These calculated values have been blurred a little, so none is exact

approximate HSE06 predicts that a vacant O site and Zr at a site normally held by Hf side by side in monoclinic HfO2 has a binding energy (positive if they attract) (between neutral defects) of -0.49 eV.